Compound & Space group & Case & Method & Remark & Ionization energy [eV] \\
\hline
triclinic GaAl$_{7}$V$_{24}$O$_{72}$ & P$\bar{1}$ & (1$\bar{1}$2) surface, from the bulk band edges & ML-r2SCAN+U & - & 8.6 \\
triclinic ErY$_{2}$CuO$_{6}$ & P1 & (101) surface, from the bulk band edges & ML-DFT-r2SCAN & 4f levels left out & 5.9 \\
monoclinic Ba$_{2}$CaCoV$_{2}$F$_{14}$ & C2/c & (100) surface, from the bulk band edges & ML-r2SCAN+U & - & 5.1 \\
monoclinic Ta$_{2}$SbO$_{7}$ & C2/c & (11$\bar{1}$) surface, from the bulk band edges & ML-DFT-r2SCAN & - & 6.9 \\
BiV3O8 & Iba2 & (110) surface, from the bulk band edges & ML-DFT-HSE06 & - & 6.6 \\
monoclinic Li$_{4}$Sr$_{3}$Si$_{2}$N$_{6}$ & C2/m & (110) surface, from the bulk band edges & ML-DFT-r2SCAN & - & 2.2 \\
monoclinic Zn$_{3}$SeO$_{2}$ & Cc & (010) surface, from the bulk band edges & ML-DFT-HSE06 & - & 6.5 \\
orthorhombic BeYAgSe$_{3}$ & Cmcm & (130) surface, from the bulk band edges & ML-DFT-HSE06 & - & 5.6 \\
rhombohedral FePtCl$_{6}$ & R$\bar{3}$ & (11$\bar{2}$0) surface, from the bulk band edges & ML-r2SCAN+U & - & 7.3 \\
triclinic Y$_{17}$Zr$_{6}$VO$_{36}$ & P1 & (1$\bar{1}$1) surface, from the bulk band edges & ML-r2SCAN+rVV10 & - & 2.9 \\
orthorhombic LiYb$_{2}$F$_{7}$ & P2$_{1}$2$_{1}$2 & (001) surface, from the bulk band edges & ML-DFT-HSE06 & - & 9.4 \\
orthorhombic CuAl$_{3}$O$_{6}$ & Cmmm & (021) surface, from the bulk band edges & ML-DFT-HSE06 & - & 8.5 \\
tetragonal RbCl$_{2}$ & I4$_{1}$/a & (112) surface, from the bulk band edges & ML-r2SCAN+rVV10 & - & 6.8 \\
tetragonal MgAs$_{2}$ & I4$_{1}$22 & (101) surface, from the bulk band edges & ML-r2SCAN+rVV10 & - & 5.0 \\
rhombohedral SrC$_{2}$O$_{2}$N$_{2}$ & R3c & (11$\bar{2}$6) surface, from the bulk band edges & ML-DFT-r2SCAN & - & 6.2 \\
LaSc7C4Cl8 & P1 & (10-1) surface, from the bulk band edges & ML-r2SCAN+rVV10 & - & 4.7 \\